According to ML-r2SCAN meta-GGA, hexagonal Ir<sub>2</sub>Sn<sub>2</sub>CuInVTi<sub>2</sub> (P-62c, #190) has an imaginary part of the dielectric constant due to interband transitions at 3 eV of 19.0.
According to ML-r2SCAN meta-GGA, orthorhombic RhYGe<sub>2</sub> (Immm, #71) has an imaginary part of the dielectric constant due to interband transitions at 3 eV of 13.7.
According to ML-r2SCAN meta-GGA, La4Al3In16 (P4/mmm) has an imaginary part of the dielectric constant due to interband transitions at 3 eV of 12.1.
At the ML-r2SCAN meta-GGA level, Zr5Zn (P-62m) shows an imaginary part of the dielectric constant due to interband transitions at 3 eV of 15.4.
According to ML-r2SCAN meta-GGA, hexagonal Al<sub>3</sub>IrHf<sub>2</sub> (P6<sub>3</sub>/mmc, #194) has an imaginary part of the dielectric constant due to interband transitions at 3 eV of 13.5.
According to ML-r²SCAN+rVV10, tetragonal IrBiCd<sub>4</sub>Se<sub>2</sub> (P4mm, #99) has an imaginary part of the dielectric constant due to interband transitions at 3 eV of 11.3.
According to ML-r2SCAN meta-GGA, tetragonal RhLa (P4<sub>2</sub>/mcm, #132) has an imaginary part of the dielectric constant due to interband transitions at 3 eV of 16.3.
According to ML-r2SCAN meta-GGA, cubic RhSnIn<sub>5</sub>SrBa (F-43m, #216) has an imaginary part of the dielectric constant due to interband transitions at 3 eV of 12.0.
At the ML-r2SCAN meta-GGA level, orthorhombic PbGa<sub>5</sub>Ag<sub>6</sub> (Immm, #71) shows an imaginary part of the dielectric constant due to interband transitions at 3 eV of 8.0.
At the ML-r2SCAN meta-GGA level, CaTcB4 (Cmmm) shows an imaginary part of the dielectric constant due to interband transitions at 3 eV of 13.8.
According to ML-r2SCAN meta-GGA, tetragonal Au<sub>11</sub>Ga<sub>7</sub>Mg<sub>2</sub>SrBa<sub>4</sub> (P4mm, #99) has an imaginary part of the dielectric constant due to interband transitions at 3 eV of 7.46.
According to ML-r²SCAN+rVV10, InZn2As (I-42d) has an imaginary part of the dielectric constant due to interband transitions at 3 eV of 20.9.
According to ML-r2SCAN meta-GGA, rhombohedral HfTi<sub>2</sub>N (R-3m, #166) has an imaginary part of the dielectric constant due to interband transitions at 3 eV of 13.7.
According to ML-r2SCAN meta-GGA, rhombohedral CaCu<sub>3</sub>Si<sub>8</sub>W<sub>3</sub>Au (R-3, #148) has an imaginary part of the dielectric constant due to interband transitions at 3 eV of 19.3.
At the ML-r2SCAN meta-GGA level, MnCo4P12 (Cmmm) shows an imaginary part of the dielectric constant due to interband transitions at 3 eV of 20.6.
According to ML-r2SCAN meta-GGA, CaEu2Ag2 (P4/mbm) has an imaginary part of the dielectric constant due to interband transitions at 3 eV of 4.08.